Wherever a method is named below, the value is a machine-learned estimate of what it would give, not a calculation or measurement. Some random noise has been added.

At the ML-estimated HSE level, the pairing energy for neutral pair from neutral constituents (energy cost of separating the pair) for nitrogen incorporated on the germanium sublattice complexed with oxygen incorporated on the germanium sublattice in zincblende SiGe (ordered alloy phase) is 0.8 eV.
For the interfacial work of separation of Bi(0001) on ruthenium diboride-structured OsB₂(110) with 12.7 atoms of S per square nanometre where the two meet (remark: this method has passed no lab check, and failed one on pairs that react), ML-estimated r2SCAN+rVV10 yields 0.4 J/m².
ML-estimated HSE binding energy (> 0 is attractive) for neutral defects for the S$_{\mathrm{i}}$-Sb$_{\mathrm{Be}}$ associate in wurtzite beryllium oxide (P6$_{3}$mc): 5.5 eV.
Q: What is the ML-estimated r2SCAN+rVV10 work of adhesion (energy per area to part the interface into relaxed surfaces, leaving the impurity where the energy is lower) for an overlayer of CuPd(110) on anti-anatase-structured Mo₂N(001) with H at a dose of 9.7e14 cm^-2 at the buried interface (remark: this method has passed no lab check, and failed one on pairs that react)? A: about 2.7 J/m².
If you need the relaxed work of separation (cost per unit area of detaching the film, with the impurity on the more favourable face) for Au(001) bonded to rock salt-structured NaCl(001) with Cl at an areal density of 6.5 nm^-2 in between (remark: not checked against measurements), ML-estimated r²SCAN gives 0.1 J/m².
Checked the ML-estimated HSE binding energy (positive if they attract) (between neutral defects) for C on Si's site next to Se on Si's site in zinc-blende SiGe (F-43m, an ordered alloy) and got about 0.4 eV.
The binding energy of the complex (positive if bound) for neutral defects that ML-estimated HSE assigns to Cd on Mg's site next to interstitial Fe in MgO (Fm-3m) is 1.0 eV.
The ML-estimated HSE prediction for the capture energy (drop in energy on adding one neutral interstitial to the neutral cluster) of the Li_i defect bound to a cluster of four Si substituted next to a vacancy in diamond-cubic Ge is 1.5 eV.
At the ML-estimated HSE level, the binding energy E_b (neutral defects, isolated defects minus complex) for Se on Te's site next to interstitial Ti in ZnTe (F-43m) is 0.63 eV.
ML-estimated HSE | substitutional Se on the Si site paired with a Ge vacancy in zinc blende SiGe (an ordered alloy) | binding energy Eb for neutral defects (positive if bound) | 1.95 eV
The ML-estimated HSE data give the binding energy (positive means attraction) for neutral defects for interstitial Ru next to interstitial Zn in ZrSiO4 (I41/amd) as -0.23 eV.
Within the ML-estimated HSE approximation, the binding energy (energy released on pairing) for neutral defects for the Sr-vacancy pair (Sr_{Y}–V_{Y}) in C-type Y2O3 takes the value -1.5 eV.
If ML-estimated HSE is used for the complex formed by an iron dopant on a silicon site and a ruthenium dopant on a silicon site in zincblende Si<sub>0.5</sub>Ge<sub>0.5</sub> (F-43m, cubic, long-range-ordered alloy), the resulting pair binding energy (neutral pair from neutral constituents, positive = bound) is 0.7 eV.
Next is N on the Ge sublattice sitting between the amorphous Lu₂O₃ film and the Ge(001) surface (remark: an idealized interface; a learned potential made the glass), where ML-estimated r²SCAN puts the interfacial segregation energy (energy at the preferred interface site, taking the semiconductor interior as zero) at -1.0 eV.
